ML-r2SCAN gives monoclinic Zr4Ca4Na(010) surface in C2/m, #12 a surface energy of 0.62 J/m².
ML-HSE06 predicts that non-crystalline GeAsS (atomic ratio Ge:As:S = 32:31:37) (remark: a learned potential made the glass) has an estimated gap without tail states of 1.95 eV.
ML-r²SCAN+rVV10 with HSE06 band edges gives a hexagonal BeO(10-10)/rhombohedral NaLuS2(10-14) heterostructure a valence offset (film less substrate) of -2.60 eV.
ML-r2SCAN predicts that monoclinic Cd2P2O7(100) surface in C2/m, #12 has a surface energy of 0.70 J/m².